Estimates, from a fitted model

For each compound: ML-estimated formation enthalpy [eV/atom]; ML-estimated Debye temperature Θ_D [K]
niobium hydride Nb<sub>2</sub>H (C222, #21) is -0.13 370
calcium silicide Ca<sub>3</sub>Si<sub>2</sub> is -0.57 380
intermetallic NbSn<sub>1.91</sub>Cu<sub>0.09</sub> is -0.22 290
BiFS is -1.3 200
holmium antimonide Ho<sub>2.22</sub>Sb<sub>1.78</sub> is -1.2 220
intermetallic V<sub>2</sub>Al<sub>5</sub> (P4/mbm, #127) is -0.25 660
sodium digermanate is -2.0 410
GdSn (Cmcm) is -0.8 230
cesium neodymium fluoride CsNdF<sub>4</sub> is -3.9 240
neodymium tin sulfide Nd<sub>2</sub>Sn<sub>2</sub>S<sub>7</sub> is -1.4 290
potassium cadmium arsenide KCd<sub>10</sub>As<sub>7</sub> is -0.20 180
Fe2(TeO4)3(H2O)9 is -1.1 410
CI<sub>2</sub> is 0.46 120
cesium ozonide is -0.68 150
potassium auride is -0.26 150
CuIn3 (Pm-3m) is -0.02 180
magnesium azide is 0.21 390
B<sub>2</sub>O<sub>2</sub>S (P-3m1, #164) is -1.9 330
aluminum nickel phosphide AlNiP is -0.68 500
potassium oxide K<sub>2</sub>O<sub>5</sub> is -0.8 250
intermetallic RbIn is -0.21 130
cesium sodium scandium fluoride Cs<sub>2</sub>NaScF<sub>6</sub> is -3.6 290
AlFS (R-3m, #166) is -2.4 500
rubidium holmium iodide RbHoI<sub>4</sub> is -1.6 110
O<sub>14</sub>V<sub>10</sub> is -2.5 600
FGaO is -2.6 530
intermetallic V<sub>4</sub>GaAl<sub>3</sub> is -0.30 530
CoTaO4 is -2.3 500
barium lutetium fluoride BaLuF<sub>5</sub> is -4.3 300
BrH<sub>4</sub>O<sub>4</sub>Ru is -0.9 270
KO<sub>3</sub>Te is -1.5 380
lithium niobium oxide Li<sub>4</sub>NbO<sub>5</sub> (I4/m, #87) is -2.6 600